# Estimates from a network trained on simulations for possibly hypothetical materials

When a neutral B vacancy in YIr3B2 (P6/mmm) (B-rich) is calculated with ML-r²SCAN, the formation energy is 0.38 eV.
We ran ML-r²SCAN on Gd11Y5O24 (C2) and found that its hole mass is 6.8 m_e.
We ran ML-r2SCAN+rVV10 on a (110)-oriented zinc-blende ZnPo surface and found that its ionization potential is 4.86 eV.
We ran ML-r²SCAN on amorphous SiO2/HfO2 with a mixed-oxide dipole layer (75% La, 25% Sr) (remark: a learned potential made the glass; this method failed a lab check; the HfO2 is largely crystalline) and found that its threshold shift is -0.815 V.
When BiMo2S4Cl3 (P312) is calculated with ML-HSE, the predicted band gap is 1.82 eV.
When amorphous Mg52Si43Al5 oxide is calculated with ML-r²SCAN (remark: a learned potential made the glass), the formation energy is -2.94 eV/atom.
We ran ML-r²SCAN on Fe and Al on each other's sites in CrFe14Al (P4/mmm) (charge: 0) and found that its energy to exchange two nearby atoms is -0.14 eV.
When the (100) surface of InOF (C2/m) is calculated with ML-r2SCAN+rVV10, the ionization potential is 8.09 eV.
We ran ML-r²SCAN on amorphous HfSiO4 covered by crystalline MoTiC2 (remark: a learned potential made the glass) and found that its unrelaxed work of separation is 0.83 J/m².
When the In0.4375Al0.5625As0.625Sb0.375/GaAs1−xSbx (x = 0.5) heterojunction, pseudomorphic on GaSb(001) is calculated with ML-HSE06 + spin-orbit coupling (remark: this method failed a lab check), the hole barrier from the first layer into the second is -0.40 eV.
We ran ML-HSE06 + spin-orbit coupling on the GaSb/In0.375Al0.625As0.6875Sb0.3125 heterojunction, pseudomorphic on GaSb(001) (remark: this method failed a lab check) and found that its electron barrier from the first layer into the second is -0.06 eV.
We ran ML-r2SCAN+rVV10 on tetragonal InGaSb2(001) [zincblende (100)] with a TiO2(100) (P42/mnm) overlayer (remark: this method failed a lab check) and found that its work of separation is 0.38 J/m².
We ran ML-HSE on Ba6PdPtAu (P-31c) and found that its predicted band gap is 0.00 eV.
When tungsten containing dissolved potassium at 550 kelvin is calculated with ML-r²SCAN, the free energy of segregation to grain boundaries is -2.73 eV.
We ran ML-r²SCAN on a neutral V_O center in KMoSbO5 (P21/c) (O-rich) and found that its formation energy is 4.11 eV.
When amorphous ZrO2 covered by crystalline PbZnN2 is calculated with ML-r²SCAN (remark: a learned potential made the glass), the unrelaxed work of separation is 1.65 J/m².
When a tetragonal RuO2(100) contact to trigonal AlAsO4(01-12) is calculated with ML-r2SCAN+rVV10 with HSE06 band edges (remark: this method failed a lab check), the electron barrier is 2.82 eV.
We ran ML-HSE on the (001) surface of AgRu(SO4)2 (C2/m) (from the bulk band edges) and found that its ionization potential is 5.90 eV.
We ran ML-r²SCAN on FeYS (Cm) and found that its plasma frequency is 1.43 eV.
When SrCa10Ni6Ge6C10 (P-42m) is calculated with ML-r²SCAN, the predicted band gap is 0.00 eV.
When interstitial Zn in La2O3 (Ia-3) (in the growth that favours it most) is calculated with ML-r2SCAN with HSE06 band edges (remark: further charges may be stable), the formation energy with Fermi level in mid gap is 0.77 eV.
When Sb and Cr on each other's sites in Cr6Sb8O25 (P-1) (charge: 0) is calculated with ML-r2SCAN+U, the energy to exchange two nearby atoms is 2.18 eV.
When a-(Ta2O5)0.423(SiO2)0.462(Al2O3)0.115 is calculated with ML-r²SCAN (remark: a learned potential made the glass), the predicted gap with tail states is 3.75 eV.
We ran ML-r²SCAN on Sr3Th3Zn4Mo8 (Cmcm) and found that its plasma frequency is 2.35 eV.